Q: What does ML-r2SCAN+rVV10 give for Zn₄Sn₂OS₃Cl₈ (space group P1̄)?
A: The shear modulus is 10.7 GPa.

Task: estimate the ML-r2SCAN+rVV10 result for CoAl(110) on caesium chloride-type RuSi(110) (remark: this method failed a lab check).
Answer: work of separation 3.85 J/m²